However they are worded, all statements below give machine-learned estimates of the named method's results, not calculations or measurements. Some random noise has been added.

If you need the neutral-pair binding energy (positive when the pair is more stable than its separate neutral parts) for one Sc atom in place of a host Si atom with Cu at an interstitial site as its nearest neighbour in SiC (F-43m), ML-predicted HSE06 gives 2.3 eV.
If you need the defect-pair binding energy (all species neutral, positive for attraction) for a single Sb atom replacing C next to the H_C substitutional defect in C (Fd-3m), ML-predicted HSE06 gives 9.8 eV.
ML-predicted r2SCAN+rVV10 | Nb(110) on MoO2(010) (tugarinovite structure) with P impurities at 3.7e14 cm⁻² trapped beneath the film (remark: this method has passed no lab check, and failed one on pairs that react) | separation energy per unit area (after relaxation, impurity kept on the side that minimizes the energy) | 3.0 J/m2
The ML-predicted r2SCAN relaxed film-substrate work of separation for Bi(0001)/Pd2Si(10-11) (Fe2P structure) with S at an areal density of 7.0 nm^-2 between film and substrate (remark: not checked against measurements) is 0.3 J/m².
